Compound, Method, Remark, Conduction-band edge of the second layer above that of the first layer [eV]
AlAs0.1875P0.5Sb0.3125/Al0.4375In0.5625P interface on AlP(001), ML-HSE06 with spin–orbit coupling, this method failed a lab check, 0.2
Al0.375In0.625Sb/In0.3125Al0.6875As0.25Sb0.75 interface on InAs(110), ML-HSE06 with spin–orbit coupling, this method failed a lab check, 0.2
Ga0.5In0.5P/Al0.375In0.625P interface on GaAs(110), ML-HSE06 with spin–orbit coupling, this method failed a lab check, 0.0
ZnSe/Al0.1875In0.8125P interface on GaSb(001), ML-HSE06 with spin–orbit coupling, this method failed a lab check, 0.0
In0.4375Al0.5625As/In0.4375Ga0.5625P on InP(001), ML-HSE06 with spin–orbit coupling, this method failed a lab check, -0.1
Al0.4375In0.5625P/In0.4375Al0.3125Ga0.25P interface on GaAs0.4375Sb0.5625(001), ML-HSE06 with spin–orbit coupling, this method failed a lab check, -0.1
In0.375Al0.625As0.3125Sb0.6875/AlSb on GaSb(001), ML-HSE06 with spin–orbit coupling, this method failed a lab check, 0.2
Ga0.5625In0.4375P/Ge0.53125Si0.46875 interface on In0.375Al0.625As(001), ML-HSE06 with spin–orbit coupling, this method failed a lab check, -0.4